Machine-learning estimates, not calculations

Calculations on Pnma AlO2H(100) on P-3m1 SrMg2N2(10-11) with surrogate r²SCAN+rVV10 yield a work of separation of 1.17 J m⁻².

Calculations on the R3m BaTiO3 (11-20)/Fm-3m Tl2PtCl6 (110) interface with surrogate r²SCAN+rVV10 yield a work of separation of 0.37 J m⁻².

Calculations on Fm-3m PtIn2(111) on Fd-3m Pd13Te3(111) with surrogate r²SCAN+rVV10 yield a work of separation of 2.96 J m⁻².

With surrogate r²SCAN+rVV10, we obtain for the P42/mnm RuO2 (100)/P-62m Pd2Si (10-10) interface a work of separation of 2.23 J m⁻².

With surrogate r²SCAN+rVV10, we obtain for the Pm-3m YAg (100)/I4/mmm Ca4Sb2O (001) interface (remark: this method failed a lab check: work of separation) a work of separation of 1.02 J m⁻².

Calculations on Sb (0001)/orthorhombic perovskite-structured CaTiO3 (001) with surrogate r²SCAN+rVV10 (remark: this method failed a lab check: a work of adhesion's change between two substrates) yield a work of separation of 0.34 J m⁻².

With surrogate r²SCAN+rVV10, we obtain for the Fm-3m Pd (111)/P63/mmc MoSe2 (0001) interface (remark: this method failed a lab check: work of separation) a work of separation of 1.38 J m⁻².

With surrogate r²SCAN+rVV10, we obtain for the F-43m SiGe (110)/Pnma SrTa2O6 (100) interface a work of separation of 1.43 J m⁻².

With surrogate r²SCAN+rVV10, we obtain for the P4/mbm Hf3Ge2 (111)/Pm-3m TiIr3 (110) interface a work of separation of 5.21 J m⁻².

With surrogate r²SCAN+rVV10, we obtain for the P6222 NbSi2 (10-10)/Fm-3m KBr (100) interface (remark: this method failed a lab check: work of separation) a work of separation of 0.66 J m⁻².

With surrogate r²SCAN+rVV10, we obtain for P6/mmm LaCu2(0001) on Pnma PdGe(011) a work of separation of 2.36 J m⁻².

Calculations on P42/mnm TaO2(101) on Fm-3m CeO2(111) with surrogate r²SCAN+rVV10 (remark: this method failed a lab check: work of separation) yield a work of separation of 2.3 J m⁻².

With surrogate r²SCAN+rVV10, we obtain for the P6222 NbGe2 (10-10)/Ibam Ba2ZnBi2 (010) interface (remark: this method failed a lab check: work of separation) a work of separation of 1.15 J m⁻².

With surrogate r²SCAN+rVV10, we obtain for the P63/mcm Hf5Ge3 (0001)/Pm-3m TlCl (110) interface (remark: this method failed a lab check: work of separation) a work of separation of 1.4 J m⁻².

Calculations on the Pm-3m TmTl (110)/I4/m Nb5Te4 (110) interface with surrogate r²SCAN+rVV10 yield a work of separation of 1.27 J m⁻².

Calculations on the Fm-3m ThP (100)/P63/mmc BN (0001) interface with surrogate r²SCAN+rVV10 (remark: this method failed a lab check: work of separation) yield a work of separation of 0.33 J m⁻².

With surrogate r²SCAN+rVV10, we obtain for Ir(111) on B-ended MgB2(10−14) (aluminium diboride structure) (remark: this method has passed no lab check, and failed one on pairs that react) a work of separation of 3.61 J m⁻².

Calculations on I4/mmm In(001) on P4/nmm SmSF(001) with surrogate r²SCAN+rVV10 (remark: this method failed a lab check: work of separation) yield a work of separation of 0.63 J m⁻².

With surrogate r²SCAN+rVV10, we obtain for the Fm-3m DyH2 (111)/P-3m1 BaMg2Bi2 (0001) interface (remark: this method failed a lab check: work of separation) a work of separation of 0.93 J m⁻².

With surrogate r²SCAN+rVV10, we obtain for the P63/mmc Ta2GaC (0001)/R-3m HgIn (11-20) interface a work of separation of 2.75 J m⁻².

With surrogate r²SCAN+rVV10, we obtain for the Fd-3m LaMg2 (110)/C2/c LiTa3O8 (110) interface (remark: this method failed a lab check: work of separation) a work of separation of 1.53 J m⁻².

With surrogate r²SCAN+rVV10, we obtain for the Cmcm LaRh (001)/R-3m Sr2NBr (0001) interface (remark: this method failed a lab check: work of separation) a work of separation of 0.6 J m⁻².

With surrogate r²SCAN+rVV10, we obtain for the R-3m KDyS2 (10-14)/F-43m VFeSb (110) interface a work of separation of 1.01 J m⁻².

With surrogate r²SCAN+rVV10, we obtain for Fm-3m TiN(100) on P6322 Ni3N(0001) a work of separation of 2.69 J m⁻².

With surrogate r²SCAN+rVV10, we obtain for the P6/mmm VB2 (10-12)/R-3m KLaS2 (10-14) interface (remark: this method failed a lab check: work of separation) a work of separation of 1.52 J m⁻².

Calculations on the P63/mmc Ti3AlC2 (0001)/P-31m PbSb2O6 (11-20) interface with surrogate r²SCAN+rVV10 (remark: this method failed a lab check: work of separation) yield a work of separation of 4.93 J m⁻².

Calculations on the Pnma Co2Si (001)/R-3m MgCN2 (11-20) interface with surrogate r²SCAN+rVV10 (remark: this method failed a lab check: work of separation) yield a work of separation of 0.89 J m⁻².

With surrogate r²SCAN+rVV10, we obtain for the R3m NiS (02-21)/P213 PdGa (110) interface a work of separation of 1.79 J m⁻².

Calculations on P42/mnm SnO2(100) on Imm2 SrSi6N8(010) with surrogate r²SCAN+rVV10 yield a work of separation of 2.43 J m⁻².

With surrogate r²SCAN+rVV10, we obtain for the Pnma PtGe (011)/P63/mmc PdTe (10-10) interface a work of separation of 1.47 J m⁻².

Calculations on the Pnnm CuSe2 (001)/P-3m1 Pr2O2Se (01-11) interface with surrogate r²SCAN+rVV10 (remark: this method failed a lab check: work of separation) yield a work of separation of 0.86 J m⁻².

Calculations on the I41/amd Mo2N (100)/R-3m TlBiS2 (10-14) interface with surrogate r²SCAN+rVV10 (remark: this method failed a lab check: work of separation) yield a work of separation of 2.03 J m⁻².